# Surrogate-model predictions for real and hypothetical materials (not first-principles results)

## GeMn(AsO4)2 (space group #12)
ML-r2SCAN+U results
longitudinal wave speed c_L: 6.28 km s⁻¹

## LiSrInF6 (space group #149)
ML-HSE06 results
estimated band gap in the presence of spin-orbit coupling: 7.90 eV

## Pt2AgSn (space group F-43m)
ML-r2SCAN results
average sound speed v_avg: 1.47 km s⁻¹

## Ba2LaSi4 (space group #71)
ML-r2SCAN results
ρ × λ (worst axis): 53 ×10⁻¹⁶ Ω m²

## In4Cu24IrPt3 (space group #123)
ML-r2SCAN results
reflectance (λ = 633 nm): 69.5 %

## CuSrS2 (space group Pmna)
ML-r2SCAN results
ε′(633 nm): 3.2

## Er2Al6Os6C (space group #44)
ML-r2SCAN results
elastic stiffness C33: 316 GPa

## Cu2SrTeO6 (space group #62)
ML-r2SCAN+U results
theoretical density: 6.05 g/cm^3

## Co4SbAs3 (space group #6)
ML-r2SCAN results
remark: probably metallic, and in good metals electrons carry most of the heat
κ_L,min: 1.08 W m-1 K-1

## La5Y10Hf4Zr2 (space group #22)
ML-r2SCAN results
average sound speed v_avg: 2.23 km s⁻¹

## BiAcO3 (space group #33)
ML-r2SCAN results
m_e* along c: 1.32 m₀

## FrTlGa2Cl8 (space group #148)
ML-r2SCAN shifted to the HSE06 gap + spin-orbit coupling results
long-wavelength birefringence: 0.0063

## Y2AuSi2 (space group P4/mbm)
ML-r2SCAN results
localised surface plasmon Q factor (−ε_1/ε_2) for 633 nm light: 0.00

## PtFe3Zn4 (space group #51)
ML-r2SCAN results
cohesive energy (E_coh): 3.32 eV per atom

## Sr2TiRuO6 (space group #14)
ML-r2SCAN results
tensile modulus: 221 GPa

## (001)-oriented Ca4Sn4Se3SO8 surface (space group #2)
ML-r2SCAN results
tensile surface stress τ averaged over in-plane directions: 0.05 N/m